Estimates, from a fitted model

# ML-estimated melting point [kelvin]; ML-estimated Young modulus [GPa]; ML-estimated bulk modulus [gigapascals]; ML-estimated highest zone-centre phonon frequency [wavenumbers]; ML-estimated total thermal conductivity [W/(m K)]
Li8CeS6 | 1371, 69, 44.6, 438, 2.63
TlLaO3 | 1765, 120, 133, 575, 2.40
Sm26Sb9Pt8 | 1712, 77, 70, 155, 4.59
CeNi13 | 1580, 200, 176, 306, 36.2
BaIn5 | 851, 50, 37.3, 146, 18.9
Sc3Cu4Mg4 | 1022, 90, 69, 291, 36.7
GaAg3I6 | 609, 17, 15.4, 205, 0.286
aluminum monotelluride | 1198, 37, 27.9, 408, 7.9
sodium tribromide | 431, 13, 10.9, 241, 0.60
Si5Se6 (R-3m, rhombohedral) | 876, 38, 23.5, 505, 3.05
Ti26As8In9 (P4/mbm, tetragonal) | 1696, 150, 117, 355, 3.33
Co7Ni | 1675, 210, 185, 284, 118
KBi (P2_1/c, monoclinic) | 805, 19, 15.6, 139, 1.02
DyAlRe3O9 | 1761, 230, 198, 842, 3.45
Lu3Fe5O12 (Ia-3d) | 1917, 190, 163, 737, 5.9
RhIr2 | 2391, 480, 323, 216, 143
BaPbSiO5 | 1628, 110, 90, 945, 2.02
Cr0.8Nb0.2Si2 | 1794, 370, 182, 451, 11.7
CaO6 | 586, 34, 24.5, 1354, 1.99
CeHf3Ge3C | 2213, 190, 131, 487, 8.8
CsBaF3 | 1282, 42, 36.6, 265, 1.55
Ge3IrO8 | 1463, 290, 224, 871, 12.5
CaCd | 1104, 50, 35.2, 142, 69
Cd3SnTe3Se2 | 1063, 36, 30.0, 209, 0.98